monoclinic Ba4In2O7 (#14), Er at the Ba position (Er_Ba), under the most favorable growth conditions for the defect
functional: ML-r2SCAN with HSE06 band edges
remark: further charges may be stable
formation energy with Fermi level in mid gap: 0.26 eV

monoclinic Ni2MoO4(TeO3)2 (#14), Te-on-Mo antisite (Te_Mo), under the most favorable growth conditions for the defect
functional: ML-r2SCAN+rVV10 with HSE06 band edges
remark: further charges may be stable
formation energy with Fermi level in mid gap: 1.13 eV